amorphous aluminum silicon strontium oxynitride (Al<sub>0.5</sub>Si<sub>0.34</sub>Sr<sub>0.16</sub>O<sub>1.32</sub>N<sub>0.18</sub>) was studied in an ML model of a learned potential, where its density ρ equals 3.0 g/cm^3.
LaMo on amorphous HfO2 was studied in ML-r2SCAN (remark: a learned potential made the glass; this method failed a lab check), where its effective work function equals 3.3 eV.
A neutral Nb vacancy in Nb2VB6 (space group R-3m) (Nb-rich) was studied in ML-r2SCAN, where its formation enthalpy equals 2.0 eV.
Within ML-r2SCAN, quasi-harmonic to first order, monoclinic Li<sub>9</sub>ZnGa<sub>3</sub>Cu<sub>2</sub>As<sub>9</sub>Au<sub>3</sub> (space group P2<sub>1</sub>, #4) is found to have a r²SCAN orientation-averaged coefficient of linear thermal expansion at 300 K of 19 ppm/°C.